# Estimates from a network trained on simulations for possibly hypothetical materials (not simulated directly)

ML-HSE06 hybrid DFT predicts that the (001) surface plane of ZnAgLaS3 in P21/m (from the bulk band edges) has a valence band maximum below the vacuum level of 6.08 eV. ML-r2SCAN and r2SCAN+rVV10 predicts that Cs3La2PrSe6 in P-4 has a static dielectric constant of 12.4. ML-r2SCAN meta-GGA predicts that IrZrLi6O7 in Imm2 has a bulk elastic modulus of 104 GPa. ML-r2SCAN+rVV10 with HSE06 band edges predicts that single-layer TiS3/NiSi2(111) (remark: this method failed a lab check) has an n-type SBH of 0.21 eV. ML-DFT-LDA predicts that Ru5Cu2In3 in P3 has a heat of formation of 0.07 eV per atom. ML-r2SCAN with HSE06's shift predicts that Mg0.45Nb0.37Ba0.18O1.56 glass (remark: a learned potential made the glass; this method failed a lab check) has an estimated Tauc band gap of 4.69 eV. ML-r2SCAN meta-GGA predicts that the (100) surface plane of GaLiSeS in P21/c has a valence band maximum below the vacuum level of 6.16 eV. ML-r2SCAN meta-GGA gives LiBa2Zn2Ga5N8 in P2/m a bulk elastic modulus of 132 GPa. an ML model of a dielectric-dependent hybrid + spin-orbit coupling gives a Sr0.5Pb0.5Hf0.75Sn0.25O3/Ba0.5Ca0.5Zr0.25Hf0.75O3 heterostructure grown on SrTiO3(001) (remark: this method failed a lab check) a CBM of Ba0.5Ca0.5Zr0.25Hf0.75O3 relative to Sr0.5Pb0.5Hf0.75Sn0.25O3 of 0.61 eV. ML-r2SCAN+rVV10 predicts that Ca(001) on KMgF3(110) (cubic perovskite structure) (remark: this method failed a lab check) has a work of separation of 0.66 J/m^2. ML-r2SCAN meta-GGA predicts that Pt3IrTiSc3 in C2 has a heat of formation of -1.12 eV per atom. ML-r2SCAN with HSE06's shift gives amorphous Si61B34Li5 oxide (remark: a learned potential made the glass; this method failed a lab check) an estimated Tauc band gap of 8.03 eV.